Values estimated by a neural network for known or invented materials (not first-principles results)

fcc Au(111) on a tetragonal Bi2OS2(001) substrate by ML-r2SCAN+rVV10 with HSE06 band edges (remark: this method failed a lab check) → Schottky barrier Φn -0.20 eV
Y2C2Te (space group Pnma) by ML-r2SCAN+rVV10 → G-modulus 43.6 GPa
cubic tungsten aluminum germanide WAl6Ge (space group Pm-3, no. 200) by ML-r2SCAN → direction-averaged coefficient of linear thermal expansion (CLTE) at 300 K 11.1 10⁻⁶/K
ZrTa(PO4)2 (space group C2/m) by ML-r2SCAN+U → incompressibility 96 GPa
orthorhombic La-Sc-Ga compound La2ScGa2 (space group Immm, no. 71) by ML-r2SCAN → plasma frequency ωp 2.36 eV
amorphous Ta84Ba11Hf5 oxide by ML-r2SCAN (remark: a learned potential made the glass) → low-frequency dielectric constant 18.4
ML SnO in contact with Mg(10-10) by ML-r2SCAN+rVV10 with HSE06 band edges (remark: this method failed a lab check) → Schottky barrier Φn 1.48 eV
monoclinic NbTe2(20-1) with a fluorite-type NiSi2(111) overlayer by ML-r2SCAN+rVV10 (remark: this method failed a lab check) → work of separation per unit area 0.67 J/m2
monolayer phosphorene on Bi(0001) by ML-r2SCAN+rVV10 → unrelaxed interfacial cleavage energy 0.36 J/m2
SmCu3P (space group P4mm), (111) surface by ML-RPBE → H adsorption energy (RPBE) -0.33 eV
cubic yttrium hafnium silver carbide Y3Hf3Ag7C16 (space group Fm-3m, no. 225) by ML-r2SCAN → incompressibility 152 GPa
tetragonal iron indium oxide Fe29InO40 (space group I-4, no. 82) by ML-r2SCAN+U (remark: without LO-TO splitting) → highest Γ-point phonon frequency 665 cm-1
hexagonal Sc4C2SbHF (space group P63mc, no. 186) by ML-r2SCAN → G-modulus 67 GPa
monoclinic C11H17NO (space group C2, no. 5), oxygen vacancy hopping, ion charge: -2, path: the easiest by ML-HSE06 on a learned potential's paths → migration energy barrier 1.31 eV
NbCr2 contact on In2AsP(110) by ML-r2SCAN → interfacial energy 0.47 J/m2
Hf2Ga3 on ZnS(001) by ML-r2SCAN with HSE06 band edges (remark: this method failed a lab check) → Schottky barrier Φn 1.12 eV
monoclinic zinc tin fluoride ZnSn2F6 (space group C2/c, no. 15) by ML-r2SCAN → G-modulus 12.2 GPa
monoclinic SbO2(OH)·H2O (space group P21, no. 4) by ML-r2SCAN+rVV10 → effective hole mass 6.5 m_e
triclinic Y2Si2O7 (space group P-1, no. 2), (010)-oriented surface by ML-r2SCAN → surface energy σ 0.94 J/m2
TlGaO2(OH)2 (space group Pc) by ML-r2SCAN+rVV10 → formation energy -1.30 eV per atom
BaNdYO4 (space group P212121), at 300 K by ML-r2SCAN → lattice thermal conductivity κ_pure of isotopically pure material 2.54 W/(m·K)
tetragonal rubidium indium uranium selenide Rb2In2USe4 (space group P4/mnc, no. 128) by ML-r2SCAN+rVV10 → effective hole mass 1.61 m_e
monoclinic Sr-Co-Ni-V compound Sr2Co2Ni2V (space group C2/m, no. 12), (20-1)-oriented surface by ML-r2SCAN → surface energy σ 0.74 J/m2
bilayer of InTeI by ML-r2SCAN+rVV10 (remark: this method failed a lab check) → separation energy per unit area 0.197 J/m2